ML estimates (not simulated directly)

When the strontium hafnate–YSc0.5Al0.5O3 heterointerface, pseudomorphic on PbSnO3(001) is calculated with an ML model of a dielectric-dependent hybrid + SOC (remark: this method failed a lab check), the electron barrier from the first layer into the second is 0.48 eV.

When Sr0.5Pb0.5Sn0.75Ti0.25O3/PbHfO3 on YInO3(001) is calculated with an ML model of a dielectric-dependent hybrid + SOC (remark: this method failed a lab check), the electron barrier from the first layer into the second is -0.39 eV.

We ran an ML model of a dielectric-dependent hybrid + SOC on the β-Ga1.25Al0.75O3–β-Ga0.75Al1.25O3 heterointerface, pseudomorphic on β-In0.25Ga1.75O3(−201) (remark: this method failed a lab check) and found that its electron barrier from the first layer into the second is 0.44 eV.

When the lead zirconate–BaTi0.75Sn0.25O3 heterointerface, pseudomorphic on BaSnO3(001) is calculated with an ML model of a dielectric-dependent hybrid + SOC (remark: this method failed a lab check), the electron barrier from the first layer into the second is -0.86 eV.

We ran an ML model of a dielectric-dependent hybrid + SOC on PbTi0.25Ge0.75O3/PbZrO3 on SrHf0.5Sn0.5O3(001) (remark: this method failed a lab check) and found that its electron barrier from the first layer into the second is 1.09 eV.

We ran an ML model of a dielectric-dependent hybrid + SOC on the β-AlGaO3–β-AlGa0.75In0.25O3 heterointerface, pseudomorphic on β-Al0.75In0.5Ga0.75O3(−201) (remark: this method failed a lab check) and found that its electron barrier from the first layer into the second is -0.13 eV.

We ran an ML model of a dielectric-dependent hybrid + SOC on the β-Al1.25In0.5Ga0.25O3–β-Ga1.5Al0.5O3 heterointerface, pseudomorphic on β-Al1.25Ga0.75O3(010) (remark: this method failed a lab check) and found that its electron barrier from the first layer into the second is 0.22 eV.

We ran an ML model of a dielectric-dependent hybrid + SOC on the lanthanum gallate–LaIn0.5Al0.5O3 heterointerface, pseudomorphic on SrTiO3(001) (remark: this method failed a lab check) and found that its electron barrier from the first layer into the second is 0.65 eV.

When the PbSn0.75Zr0.25O3–strontium zirconate heterointerface, pseudomorphic on YInO3(001) is calculated with an ML model of a dielectric-dependent hybrid + SOC (remark: this method failed a lab check), the electron barrier from the first layer into the second is 1.48 eV.

We ran an ML model of a dielectric-dependent hybrid + SOC on the Pb0.5Sr0.5HfO3–La0.5Bi0.5In0.5Y0.5O3 heterointerface, pseudomorphic on KTaO3(001) (remark: this method failed a lab check) and found that its electron barrier from the first layer into the second is 0.39 eV.

When CaZrO3/NaTa0.5Sb0.5O3 on GdScO3(001) is calculated with an ML model of a dielectric-dependent hybrid + SOC (remark: this method failed a lab check), the electron barrier from the first layer into the second is -1.33 eV.

We ran an ML model of a dielectric-dependent hybrid + SOC on the β-Al1.25In0.25Ga0.5O3–β-Ga0.5Al1.5O3 heterointerface, pseudomorphic on β-Al0.75Ga1.25O3(010) (remark: this method failed a lab check) and found that its electron barrier from the first layer into the second is 0.82 eV.

We ran an ML model of a dielectric-dependent hybrid + SOC on the β-In0.5Al1.5O3–β-Al0.5In0.25Ga1.25O3 heterointerface, pseudomorphic on β-Ga2O3(−201) (remark: this method failed a lab check) and found that its electron barrier from the first layer into the second is -0.73 eV.

When the β-In0.5Al0.5GaO3–β-Ga2O3 heterointerface, pseudomorphic on β-Ga2O3(−201) is calculated with an ML model of a dielectric-dependent hybrid + SOC (remark: this method failed a lab check), the electron barrier from the first layer into the second is -0.10 eV.

When the β-Ga1.75Al0.25O3–β-Ga2O3 heterointerface, pseudomorphic on β-Al1.25In0.25Ga0.5O3(010) is calculated with an ML model of a dielectric-dependent hybrid + SOC (remark: this method failed a lab check), the electron barrier from the first layer into the second is -0.25 eV.

We ran an ML model of a dielectric-dependent hybrid + SOC on β-Al0.75In0.5Ga0.75O3/β-Al1.25In0.5Ga0.25O3 on β-Al0.75Ga1.25O3(001) (remark: this method failed a lab check) and found that its electron barrier from the first layer into the second is 0.42 eV.

When the potassium tantalate–PbTi0.75Sn0.25O3 heterointerface, pseudomorphic on LaSc0.25In0.75O3(001) is calculated with an ML model of a dielectric-dependent hybrid + SOC (remark: this method failed a lab check), the electron barrier from the first layer into the second is -0.28 eV.

We ran an ML model of a dielectric-dependent hybrid + SOC on the β-Al0.5In0.25Ga1.25O3–β-Ga1.25Al0.75O3 heterointerface, pseudomorphic on β-Al1.5Ga0.5O3(001) (remark: this method failed a lab check) and found that its electron barrier from the first layer into the second is 0.59 eV.

We ran an ML model of a dielectric-dependent hybrid + SOC on the β-Ga2O3–β-AlGaO3 heterointerface, pseudomorphic on β-Al0.25In0.25Ga1.5O3(010) (remark: this method failed a lab check) and found that its electron barrier from the first layer into the second is 1.04 eV.

When PbHf0.25Ti0.75O3/SrZrO3 on La0.5Bi0.5Al0.25Sc0.75O3(001) is calculated with an ML model of a dielectric-dependent hybrid + SOC (remark: this method failed a lab check), the electron barrier from the first layer into the second is 2.00 eV.

We ran an ML model of a dielectric-dependent hybrid + SOC on BaTiO3/LaScO3 on La0.5Bi0.5Al0.25Sc0.75O3(001) (remark: this method failed a lab check) and found that its electron barrier from the first layer into the second is 2.80 eV.

We ran an ML model of a dielectric-dependent hybrid + SOC on the β-Al1.5In0.25Ga0.25O3–β-AlGa0.75In0.25O3 heterointerface, pseudomorphic on β-AlGaO3(−201) (remark: this method failed a lab check) and found that its electron barrier from the first layer into the second is -0.39 eV.

When the sodium antimonate–NaSb0.75Ta0.25O3 heterointerface, pseudomorphic on AgNbO3(001) is calculated with an ML model of a dielectric-dependent hybrid + SOC (remark: this method failed a lab check), the electron barrier from the first layer into the second is 1.00 eV.

We ran an ML model of a dielectric-dependent hybrid + SOC on the Sr0.5Pb0.5Zr0.5Hf0.5O3–CaSn0.25Zr0.75O3 heterointerface, pseudomorphic on Ba0.5Sr0.5HfO3(001) (remark: this method failed a lab check) and found that its electron barrier from the first layer into the second is 0.65 eV.

We ran an ML model of a dielectric-dependent hybrid + SOC on the K0.5Na0.5Ta0.75Nb0.25O3–BaTi0.5Hf0.5O3 heterointerface, pseudomorphic on PrScO3(001) (remark: this method failed a lab check) and found that its electron barrier from the first layer into the second is 0.68 eV.

When the β-Ga1.25Al0.75O3–β-Ga0.75Al1.25O3 heterointerface, pseudomorphic on β-Al1.25Ga0.75O3(010) is calculated with an ML model of a dielectric-dependent hybrid + SOC (remark: this method failed a lab check), the electron barrier from the first layer into the second is 0.55 eV.

When the lead metastannate–Ag0.5K0.5NbO3 heterointerface, pseudomorphic on Ba0.5Sr0.5Zr0.5Ti0.5O3(001) is calculated with an ML model of a dielectric-dependent hybrid + SOC (remark: this method failed a lab check), the electron barrier from the first layer into the second is -0.53 eV.

We ran an ML model of a dielectric-dependent hybrid + SOC on the BiLuO3–Sr0.5Ba0.5HfO3 heterointerface, pseudomorphic on SrSn0.5Ti0.5O3(001) (remark: this method failed a lab check) and found that its electron barrier from the first layer into the second is 0.96 eV.

We ran an ML model of a dielectric-dependent hybrid + SOC on the β-Ga0.5Al1.5O3–β-In0.25Al0.75GaO3 heterointerface, pseudomorphic on β-Ga2O3(001) (remark: this method failed a lab check) and found that its electron barrier from the first layer into the second is -0.83 eV.

We ran an ML model of a dielectric-dependent hybrid + SOC on the Ca0.5Sr0.5TiO3–BaTi0.75Sn0.25O3 heterointerface, pseudomorphic on KTa0.75Sb0.25O3(001) (remark: this method failed a lab check) and found that its electron barrier from the first layer into the second is -0.23 eV.

When PbHf0.25Ti0.75O3/SrSnO3 on Ba0.5Pb0.5SnO3(001) is calculated with an ML model of a dielectric-dependent hybrid + SOC (remark: this method failed a lab check), the electron barrier from the first layer into the second is 0.11 eV.

When SrZr0.25Sn0.75O3/SrZr0.75Hf0.25O3 on BaZr0.25Ti0.75O3(001) is calculated with an ML model of a dielectric-dependent hybrid + SOC (remark: this method failed a lab check), the electron barrier from the first layer into the second is 0.77 eV.